Si0.6B0.27P0.13O1.93 glass | ML-r2SCAN meta-GGA (remark: a learned potential made the glass) | static dielectric constant: 3.80
calcium silicon boron oxynitride glass (Ca0.49Si0.3B0.21O1.039N0.244) | ML-r2SCAN meta-GGA (remark: a learned potential made the glass) | static dielectric constant: 9.8